A fitted model's guesses (not first-principles results)

formula, symmetry, method, onset of direct absorption at 10 per μm [eV]
Na2TlKCl6, R3, ML-r2SCAN+rVV10 shifted to the HSE06 gap, 4.06
BaRa3Pd4Se4S24, P-1, ML-r2SCAN shifted to the HSE06 gap, 2.66
BiGa7Si8O28, P1, ML-r2SCAN shifted to the HSE06 gap, 5.87
triclinic Cs5Rb5Na2I12, P-1, ML-r2SCAN shifted to the HSE06 gap with spin–orbit coupling, 5.21
rhombohedral Rb4PbF6, R-3c, ML-r2SCAN+rVV10 shifted to the HSE06 gap, 6.26
LiPuF4, I41/a, ML-r2SCAN+U shifted to the HSE06 gap, 6.49
Ba2GaMoO6, R-3m, ML-r2SCAN+U shifted to the HSE06 gap, 2.67
rhombohedral KTl2IrCl6, R-3, ML-r2SCAN+rVV10 shifted to the HSE06 gap, 4.69